Q: What does ML-r²SCAN give for V2W3Cr4 (I-4m2)?
A: The transport spin polarisation is -10 %.

Task: estimate the ML-r²SCAN result for Al6NiMg5 (#65).
Answer: transport spin polarisation 14 %

Q: What does ML-r²SCAN give for Mn3MgGe2 (#194)?
A: The transport spin polarisation is 28 %.

Q: What does ML-r2SCAN+U give for Ni4Cu3YO12 (#204)?
A: The transport spin polarisation is 100 %.

Q: What does ML-r2SCAN+rVV10 give for UZn2N (#129)?
A: The transport spin polarisation is -31 %.

Task: estimate the ML-r2SCAN+rVV10 result for Bi2VLu (#107).
Answer: transport spin polarisation -16 %

Q: What does ML-r²SCAN give for Co2Ta3Sc10Ge20 (#12)?
A: The transport spin polarisation is 2 %.

Q: What does ML-r²SCAN give for TiCo2Sb (#139)?
A: The transport spin polarisation is 61 %.

Task: estimate the ML-r²SCAN result for CoRh2Si (#139).
Answer: transport spin polarisation 62 %

Task: estimate the ML-r²SCAN result for Zn8Fe4Sr (#139).
Answer: transport spin polarisation 49 %

Task: estimate the ML-r²SCAN result for OsNi7 (Fm-3m).
Answer: transport spin polarisation 12 %

Q: What does ML-r²SCAN give for NbRuRhO6 (#163)?
A: The transport spin polarisation is -95 %.

Task: estimate the ML-r²SCAN result for Pt24Pd6V7Sr (#216).
Answer: transport spin polarisation -2 %

Q: What does ML-r²SCAN give for Cu2Ir2Pd7 (#2)?
A: The transport spin polarisation is 10 %.

Task: estimate the ML-r²SCAN result for VPd3Pt12 (P4/mmm).
Answer: transport spin polarisation 2 %

Task: estimate the ML-r²SCAN result for Ir2ZnPt4Cu (P4mm).
Answer: transport spin polarisation 7 %